# Predictions of a model fitted to DFT for known or invented materials (not calculations)

[ML-r2SCAN+rVV10 and PBEsol+U] MnGeS4 [P21]: static k value = 14.8